Estimated by a model fitted to DFT

1. alpha-quartz SiO2 in P3221, Nb_Si-P_Si complex: ML-estimated HSE06 pair binding energy at total charge +2 -0.69 eV
2. Al2O3, Cr interstitial in charge state +1, θ-phase: ML-predicted HSE06 migration barrier 0.42 eV
3. SiC in P63mc, Ru migration by the interstitial mechanism, 4H, charge +1: ML-HSE06 migration barrier 2.4 eV
4. diamond cubic Si, Ag_Si-Ag_Si complex: ML-estimated HSE06 binding energy (positive if they attract) (Ag_Si(0) + Ag_Si(+1) → Ag_Si–Ag_Si(+1)) 1.63 eV
5. wurtzite AlN in P63mc, nearest-neighbor pair of an extra, interstitial Mn atom and substitutional S on the N sublattice: ML-HSE06 (remark: shallow levels aren't counted) transition level above valence band (+2/+1) 2.58 eV
6. β-Si3N4, Sc on Si's site next to Si on N's site: ML-estimated HSE06 association energy for Sc_Si(+1) + Si_N(+2) + h⁺ → Sc_Si–Si_N(+4) 5.84 eV
7. HfZrO4 in Pc, Mg substituting for Hf adjacent to O at an interstitial site, an ordered alloy: estimated HSE06 (remark: shallow levels aren't counted) position of the +1/0 level above the VBM 0.84 eV
8. polar orthorhombic HfO2, substitutional P on the Hf site immediately neighbouring substitutional S on the O site: surrogate HSE06 (remark: shallow levels aren't counted) transition level above valence band (+5/+3) 1.48 eV
9. bixbyite In2O3 in Ia-3, Zn_In substitutional defect directly beside a single In vacancy: ML-HSE06 stabilization energy of the pair in Zn_In(0) + v_In(+1) → Zn_In–v_In(+1) 1.48 eV
10. ZrO2, -5 state of B_Zr–V_Zr pair, monoclinic: estimated HSE06 diffusion barrier 2.43 eV
11. diamond-cubic Ge in Fd-3m, Bi on Ge's site next to interstitial Fe: surrogate HSE06 (remark: shallow levels aren't counted) position of the +2/+1 level above the VBM 0.18 eV
12. hexagonal La2O3, C on the La sublattice adjacent to one C atom in place of a host O atom: estimated HSE06 (remark: shallow levels aren't counted) -5/-7 level relative to the VBM 5 eV
13. rutile GeO2 in P42/mnm, selenium atom occupying an oxygen site beside aluminum at a germanium site: surrogate HSE06 binding energy (positive if they attract) (Al_Ge(0) + Se_O(+4) + h⁺ → Al_Ge–Se_O(+5)) 2.2 eV
14. LiTaO3, Si atom at an interstitial site in charge state 0, rhombohedral: ML-estimated r2SCAN energy barrier for diffusion (excluding formation) 0.99 eV
15. bulk 2H-MoS2, nearest-neighbor pair of substitutional carbon on the sulfur sublattice and substitutional silver on the molybdenum sublattice: surrogate HSE06 (remark: shallow levels aren't counted) transition level below conduction band (0/-1) 0.92 eV
16. tungstenite (WS2) in P63/mmc, 1NN complex of one F atom in place of a host S atom with C occupying one S site: ML-predicted HSE06 binding energy (Fermi level at mid-gap) 0.94 eV
17. wurtzite GaN, nearest-neighbour pair of one Br atom in place of a host N atom and the Li_Ga substitutional defect: estimated HSE06 (remark: shallow levels aren't counted) ε(+2/+1) above the valence band maximum 0.09 eV
18. zinc-blende GaAs, complex of Be on the Ga site and a Sc atom occupying a Ga site: estimated HSE06 neutral binding energy 0.03 eV
19. wurtzite BeO in P63mc, first-neighbour pair formed by the Ga-on-O substitution and substitutional In on the Be site: surrogate HSE06 (remark: shallow levels aren't counted) thermodynamic +4/+3 level above the valence band 1.86 eV
20. zinc-blende InP, complex of interstitial Cl and one Be atom in place of a host In atom at nearest-neighbour separation: ML-estimated HSE06 (remark: shallow levels aren't counted) location of ε(0/-1) above the valence band edge 1.3 eV
21. cubic Y2O3 in Ia-3, Sr on Y's site next to interstitial F: surrogate HSE06 binding energy with pair and constituents neutral 0.9 eV